formula & functional & remark & formation energy per atom [eV atom⁻¹] \\
\hline
melt-quenched amorphous Te-As-Sb-Si (32 at.% As, 18 at.% Sb and 6 at.% Si, balance Te) & ML-r²SCAN+D3 & a learned potential made the glass & 0.06 \\
melt-quenched amorphous silicon magnesium oxide (Si0.96Mg0.04O1.96) & ML-r²SCAN & a learned potential made the glass & -2.92 \\
melt-quenched amorphous scandium silicon aluminum lanthanum oxide (Sc0.31Si0.28Al0.22La0.19O1.64) & ML-r²SCAN & a learned potential made the glass & -3.38 \\
melt-quenched amorphous Te-Si-Ga-Sb (17 at.% Si, 15 at.% Ga and 14 at.% Sb, balance Te) & ML-r²SCAN+D3 & a learned potential made the glass & -0.08 \\
melt-quenched amorphous aluminum yttrium silicon tantalum oxide (Al0.42Y0.37Si0.13Ta0.08O1.645) & ML-r²SCAN & a learned potential made the glass & -3.35 \\
melt-quenched amorphous magnesium silicon tantalum oxide (Mg0.39Si0.36Ta0.25O1.735) & ML-r²SCAN & a learned potential made the glass & -2.94 \\
amorphous Ge25Se32Te43 & ML-r²SCAN+D3 & a learned potential made the glass & -0.03 \\
melt-quenched amorphous AlSiON (22.3 at.% Al, 16.8 at.% Si, 48 at.% O and 12.8 at.% N) & ML-r²SCAN & a learned potential made the glass & -2.58 \\
melt-quenched amorphous aluminum magnesium tantalum oxide (Al0.44Mg0.36Ta0.2O1.52) & ML-r²SCAN & a learned potential made the glass & -3.01 \\
melt-quenched amorphous S-As (23 at.% As, balance S) & ML-r²SCAN+D3 & a learned potential made the glass & 0.01 \\
melt-quenched amorphous Se-S-As (33 at.% S and 21 at.% As, balance Se) & ML-r²SCAN+D3 & a learned potential made the glass & 0.03 \\
melt-quenched amorphous Se-Te-Ga-As (37 at.% Te, 14 at.% Ga and 11 at.% As, balance Se) & ML-r²SCAN+D3 & a learned potential made the glass & -0.13 \\
amorphous Ba22Ga16Se62 & ML-r²SCAN+D3 & a learned potential made the glass & -1.02 \\
amorphous Ge21Si26Te36Se17 & ML-r²SCAN+D3 & a learned potential made the glass & -0.03 \\
melt-quenched amorphous tantalum titanium lanthanum oxide (Ta0.44Ti0.33La0.23O2.105) & ML-r²SCAN & a learned potential made the glass & -3.04 \\
amorphous As21Ga9Te70 & ML-r²SCAN+D3 & a learned potential made the glass & 0.03 \\
melt-quenched amorphous AlTiON (37.8 at.% Al, 3.3 at.% Ti, 50.1 at.% O and 8.8 at.% N) & ML-r²SCAN & a learned potential made the glass & -2.80 \\
melt-quenched amorphous silicon magnesium aluminum oxide (Si0.87Mg0.1Al0.03O1.885) & ML-r²SCAN & a learned potential made the glass & -2.91 \\
amorphous As7Se74Te19 & ML-r²SCAN+D3 & a learned potential made the glass & 0.08 \\
melt-quenched amorphous S-Se-As-Ge (29 at.% Se, 22 at.% As and 10 at.% Ge, balance S) & ML-r²SCAN+D3 & a learned potential made the glass & -0.09 \\
melt-quenched amorphous SiTaTiON (23.4 at.% Si, 7.4 at.% Ta, 2.7 at.% Ti, 58.6 at.% O and 8 at.% N) & ML-r²SCAN & a learned potential made the glass & -2.66 \\
melt-quenched amorphous TeYAlON (23.2 at.% Te, 14.9 at.% Y, 1.2 at.% Al, 41.3 at.% O and 19.4 at.% N) & ML-r²SCAN & a learned potential made the glass & -1.76 \\
amorphous Al49As47Ti4 oxide & ML-r²SCAN & a learned potential made the glass & -2.57 \\
melt-quenched amorphous Te-Si-As (32 at.% Si and 29 at.% As, balance Te) & ML-r²SCAN+D3 & a learned potential made the glass & 0.05 \\